In place of calculations or measurements, all entries below give a machine-learned model's estimate of what the named method would yield. Some random noise has been added.

According to ML-r2SCAN, the relaxed film-substrate work of separation for the Al(111)/Nb-ended NbB2(0001) (aluminium diboride structure) stack with Cr at a dose of 1.4e15 cm^-2 between the layers (remark: not checked against measurements) equals about 4.3 J/m².
The ML-HSE06 prediction for the neutral-pair binding energy (positive when the pair is more stable than its separate neutral parts) of one Nb atom in place of a host Si atom as a nearest neighbour of a single Cr interstitial in Si is 1.5 eV.
The entry for As at a site normally held by Si at an interface site in the ErPt3 (relaxed from COD 1524324)/SiGe(001) stack (remark: an idealized interface) records the ML-r2SCAN interface segregation energy as about -1.0 eV.
The interface segregation energy (referenced to the dopant inside the semiconductor, negative if the best interface site attracts it) for one Bi atom in place of a host Si atom sitting between the HfSi film and the SiGe(001) surface (remark: an idealized interface), according to ML-r2SCAN, is -0.7 eV.
